## Tl(0001) on YOF(0001) (rhombohedral oxyfluoride structure)
ML-r2SCAN+rVV10 results
remark: this method failed a lab check
work of separation: 0.32 J/m²

## Pt (001) on top of SiO₂ (0001) (quartz structure)
ML-r2SCAN+rVV10 results
remark: this method failed a lab check
work of separation: 0.38 J/m²